Machine-learning estimates, not calculations

We ran ML-r2SCAN+rVV10 on R-3m Ba₂PCl(10-14) on a Fm-3m magnesium silicide (110) substrate and found that its work of separation is 0.89 J/m².